# Properties predicted by machine learning for known or invented materials (not calculations)

Task: estimate the ML-r2SCAN result for Sc6Fe5Cu (space group Immm, #71) (remark: probably metallic, and in good metals electrons carry most of the heat).
Answer: minimum lattice thermal conductivity 0.832 W/(m K)

Q: What does ML-r2SCAN+U give for Zr2Ti3Co2O12 (space group Fd-3m, #227)?
A: The minimum lattice thermal conductivity is 1.87 W/(m K).

Q: What does ML-r2SCAN give for Sr2Mg2Zn15 (space group R-3m) (remark: probably metallic, and in good metals electrons carry most of the heat)?
A: The minimum lattice thermal conductivity is 0.806 W/(m K).

Task: estimate the ML-r2SCAN result for TmNbIn4Te18 (space group P4/mmm, #123) (remark: probably metallic, and in good metals electrons carry most of the heat).
Answer: minimum lattice thermal conductivity 0.350 W/(m K)

Task: estimate the ML-r2SCAN result for ZrV2Al20 (space group Fd-3m, #227) (remark: probably metallic, and in good metals electrons carry most of the heat).
Answer: minimum lattice thermal conductivity 1.47 W/(m K)

Q: What does ML-r2SCAN give for CsF (space group Pm-3m, #221)?
A: The minimum lattice thermal conductivity is 0.429 W/(m K).

Q: What does ML-r2SCAN give for W3Ni (space group P4/mmm, #123) (remark: probably metallic, and in good metals electrons carry most of the heat)?
A: The minimum lattice thermal conductivity is 0.99 W/(m K).

Q: What does ML-r2SCAN give for Ti3PtN (space group Pm-3m, #221) (remark: probably metallic, and in good metals electrons carry most of the heat)?
A: The minimum lattice thermal conductivity is 1.36 W/(m K).

Task: estimate the ML-r2SCAN result for V3AlN2 (space group P2/m) (remark: probably metallic, and in good metals electrons carry most of the heat).
Answer: minimum lattice thermal conductivity 2.15 W/(m K)

Task: estimate the ML-r2SCAN+U result for LiYVWO6 (space group Cm, #8).
Answer: minimum lattice thermal conductivity 1.45 W/(m K)

Q: What does ML-r2SCAN give for Au8Sn2Al (space group Immm, #71) (remark: probably metallic, and in good metals electrons carry most of the heat)?
A: The minimum lattice thermal conductivity is 0.405 W/(m K).

Q: What does ML-r2SCAN give for Hf3ZrP5 (space group P2/c, #13) (remark: probably metallic, and in good metals electrons carry most of the heat)?
A: The minimum lattice thermal conductivity is 0.93 W/(m K).

Q: What does ML-r2SCAN give for YPdRuGe2 (space group I-4m2, #119) (remark: probably metallic, and in good metals electrons carry most of the heat)?
A: The minimum lattice thermal conductivity is 0.90 W/(m K).

Task: estimate the ML-r2SCAN+rVV10 result for C18H20Cl4S4 (space group P1, #1).
Answer: minimum lattice thermal conductivity 0.759 W/(m K)

Q: What does ML-r2SCAN give for SrCaAs2O7 (space group Cc, #9)?
A: The minimum lattice thermal conductivity is 0.95 W/(m K).

Task: estimate the ML-r2SCAN result for Ti3GaCoMo2Rh (space group I-4m2, #119) (remark: probably metallic, and in good metals electrons carry most of the heat).
Answer: minimum lattice thermal conductivity 1.16 W/(m K)

Q: What does ML-r2SCAN give for Ca2Ni4Ge3As (space group P31m, #157) (remark: probably metallic, and in good metals electrons carry most of the heat)?
A: The minimum lattice thermal conductivity is 0.88 W/(m K).

Task: estimate the ML-r2SCAN+rVV10 result for Y8MgS4 (space group I4/m, #87) (remark: probably metallic, and in good metals electrons carry most of the heat).
Answer: minimum lattice thermal conductivity 0.703 W/(m K)

Task: estimate the ML-r2SCAN result for Al2W3N6 (space group P6322, #182).
Answer: minimum lattice thermal conductivity 2.01 W/(m K)

Q: What does ML-r2SCAN give for Sr3Mg4 (space group Cmcm) (remark: probably metallic, and in good metals electrons carry most of the heat)?
A: The minimum lattice thermal conductivity is 0.423 W/(m K).

Q: What does ML-r2SCAN give for Sc2NiPd (space group P4/mmm, #123) (remark: probably metallic, and in good metals electrons carry most of the heat)?
A: The minimum lattice thermal conductivity is 0.90 W/(m K).

Task: estimate the ML-r2SCAN+rVV10 result for NaTbO2 (space group R-3m, #166).
Answer: minimum lattice thermal conductivity 1.08 W/(m K)

Task: estimate the ML-r2SCAN result for Mg3NiAl3Si2 (space group P-62m, #189) (remark: probably metallic, and in good metals electrons carry most of the heat).
Answer: minimum lattice thermal conductivity 1.37 W/(m K)

Task: estimate the ML-r2SCAN result for Ba6GaPdAu2 (space group R3) (remark: probably metallic, and in good metals electrons carry most of the heat).
Answer: minimum lattice thermal conductivity 0.217 W/(m K)